A fitted model's guesses for possibly hypothetical materials (not calculations)

We ran ML-r2SCAN on Ta<sub>8</sub>La<sub>8</sub>PO<sub>34</sub> (space group P1) and found that its average electron effective mass is 9.5 mₑ. When the Ge (100)–La<sub>3</sub>In interface is calculated with ML-r2SCAN with HSE06 band edges (remark: this method failed a lab check), the n-type barrier height is 0.24 eV. We ran ML-r2SCAN+rVV10 on ordered Sr<sub>0.8</sub>Ca<sub>0.2</sub>S (0 1 0) (space group Imm2) (from the bulk band edges) and found that its E<sub>vac</sub> − E<sub>VBM</sub> is 4.86 eV. When In0.5Ga0.5P/In0.125Al0.875As0.4375Sb0.5625 on InAs(001) is calculated with ML-HSE06 + SOC (remark: this method failed a lab check), the CBO (In<sub>0.125</sub>Al<sub>0.875</sub>As<sub>0.4375</sub>Sb<sub>0.5625</sub> relative to In<sub>0.5</sub>Ga<sub>0.5</sub>P) is 0.71 eV. We ran ML-r2SCAN on amorphous P53Si47 oxynitride with 37% N (remark: a learned potential made the glass) and found that its ε(0) is 5.53. We ran ML-HSE06 on ordered Ge<sub>0.2</sub>Si<sub>0.8</sub>C (space group I-4) and found that its electronic contribution to the dielectric constant is 6.60. When TaSi2 on H-terminated diamond(001) is calculated with ML-r2SCAN, the specific interfacial energy is 2.47 J m-2. We ran ML-r2SCAN+rVV10 on Hf<sub>33</sub>C<sub>67</sub> glass (density 1.654 g/cm³) (remark: a learned potential made the glass) and found that its formation energy is -0.19 eV/atom. When Co<sub>5</sub>Ta<sub>6</sub>V (space group Amm2) is calculated with ML-r2SCAN, the B<sub>0</sub> is 219 GPa. When ZnF<sub>2</sub> (110)/TeO<sub>2</sub> (110) is calculated with ML-r2SCAN+rVV10 (remark: this method failed a lab check), the work of separation W<sub>sep</sub> is 0.53 J m-2. We ran ML-RPBE on the (110) surface of La3As2Cl (space group Immm) and found that its H adsorption energy (RPBE) is 0.02 eV. When RuIrIn<sub>3</sub>CdGd<sub>2</sub> (space group Pm) is calculated with ML-r2SCAN, the electron-phonon resistivity at 300 K is 50 uOhm cm. When Ga(010) on Ti-ended Ti3SiC2(0001) (312 MAX structure) is calculated with ML-r2SCAN+rVV10 (remark: this method failed a lab check), the work of separation W<sub>sep</sub> is 3.64 J m-2. We ran ML-r2SCAN on Pt<sub>3</sub>Te<sub>2</sub> (space group Cmcm) and found that its B<sub>0</sub> is 133 GPa. We ran ML-r2SCAN on Ga and Ir on each other's sites in Ga<sub>17</sub>SiNi<sub>8</sub>Ir<sub>9</sub> (space group C2/c) (charge: 0) and found that its E<sub>f</sub> (close antisite pair) is 0.86 eV. When crystalline Mo<sub>3</sub>NbN<sub>4</sub>/a-HfO<sub>2</sub>, interfacial oxygen 7 nm⁻² is calculated with ML-r2SCAN (remark: a learned potential made the glass; this method failed a lab check), the gate electrode EWF is 5.30 eV. When RhCa<sub>6</sub>Ba<sub>2</sub> (space group P23) is calculated with ML-r2SCAN, the formation energy from the elements is -0.10 eV/atom. We ran ML-r2SCAN on Ni<sub>4</sub>GaCr<sub>4</sub>La<sub>8</sub>Ge (space group C2/m) and found that its bare plasma frequency ω<sub>pl</sub> is 1.58 eV. When C<sub>18</sub>H<sub>8</sub>B<sub>2</sub>N<sub>4</sub>O<sub>4</sub> (0 1 -1) (space group P-1) is calculated with ML-r2SCAN, the E<sub>surf</sub> is 0.07 J m-2. When Al<sub>2</sub>SiTe (space group I-42d) is calculated with ML-r2SCAN and r2SCAN+rVV10, the electronic contribution to the dielectric constant is 9.8. When MoTiC<sub>2</sub> (space group Pnma) is calculated with ML-PBEsol, the formation energy from the elements is -0.52 eV/atom. When NbCs<sub>8</sub>S<sub>4</sub>N<sub>3</sub>O<sub>8</sub> (space group C2/m) is calculated with ML-r2SCAN+rVV10, the average electron effective mass is 7.3 mₑ. We ran ML-r2SCAN+rVV10 on monolayer PdS2 on NiSi2(111) and found that its unrelaxed work of separation W<sub>sep</sub> is 1.06 J m-2. We ran ML-r2SCAN on SrLa<sub>2</sub>Cu<sub>3</sub>As<sub>3</sub>Pt<sub>5</sub> (space group Pmmm) and found that its estimated bandgap energy is 0.00 eV. We ran ML-r2SCAN+U on Dy2PdGeO6 (space group P-1) (remark: without LO-TO splitting) and found that its ω<sub>max</sub>(Γ) is 739 1/cm. We ran ML-r2SCAN+rVV10 on PbTe (111)/Hf<sub>3</sub>Al<sub>3</sub>C<sub>5</sub> (0001), lattice match 2 (remark: this method failed a lab check) and found that its work of separation W<sub>sep</sub> is 1.55 J m-2. We ran ML-r2SCAN+rVV10 with HSE06 band edges on the indium self-interstitial in ordered In<sub>0.5</sub>Al<sub>0.5</sub>P (space group P-42c) (remark: further charges may be stable) and found that its (0/+) CTL above the VBM is 2.21 eV. When InAs0.9375Sb0.0625/Al0.4375Ga0.5625Sb on Zn0.125Cd0.875Se(001) is calculated with ML-HSE06 + SOC (remark: this method failed a lab check), the CBO (Al<sub>0.4375</sub>Ga<sub>0.5625</sub>Sb relative to InAs<sub>0.9375</sub>Sb<sub>0.0625</sub>) is 1.28 eV. When AlLi<sub>3</sub>P<sub>2</sub> (space group Cmce) is calculated with ML-r2SCAN+rVV10, the effective hole mass is 0.75 mₑ. When CoSmAsO (0 0 1) (space group P4/nmm) is calculated with an ML model of the study of adsorption in HSE06 (starting from r2SCAN+rVV10's structures), the S adsorption energy (HSE06) is -1.96 eV. We ran ML-r2SCAN+rVV10 with HSE06 band edges on a ScSi (111) contact to ThIrSn (110) (F-43m) (remark: this method failed a lab check) and found that its n-type barrier height is 0.36 eV. When Cu2ZnSnSb2S2 (space group P43) is calculated with ML-r2SCAN+rVV10, the formation energy from the elements is -0.24 eV/atom.